Approximate values from a learned model for known or invented materials (not simulated directly):

formula & symmetry & system & functional & remark & result \\
\hline
Au2Rh3Nb7Ti7 & Cm & - & ML-r²SCAN & - & bulk modulus 178 GPa \\
Ag2RaO2 & I4_1/amd & - & ML-HSE & - & electronic permittivity 4.8 \\
amorphous Te-Si-Ge (33 at.% Si and 15 at.% Ge, balance Te) & - & - & ML-r²SCAN+rVV10 & a learned potential made the glass & formation energy 0.1 eV/atom \\
Au2Hf(103) slab & I4/mmm & - & ML-RPBE & - & adsorption energy of N by RPBE -0.6 eV \\
MgZr15Si16 & Cm & - & ML-r²SCAN & - & shear modulus 92 GPa \\
Sn & Fd-3m & dilute Ru solute & ML-r²SCAN & - & heat of solution from its element 2.1 eV \\
Zr2LiS4(100) slab & Fd-3m & - & ML-r²SCAN+rVV10 & - & work function 4.3 eV \\
Zr5Er4SbC6 & Cmcm & - & ML-r²SCAN & - & bulk modulus 131 GPa \\